Estimates for ideal, clean interfaces

{"compound": "Fe(110)/CaGa2As2(11-20)", "method": "ML-r2SCAN+rVV10", "remark": "this method failed a lab check: work of separation", "separation work [J/m²]": 2.4}
{"compound": "Sc2S3(001)/Ar(110)", "method": "ML-r2SCAN+rVV10", "separation work [J/m²]": 0.18}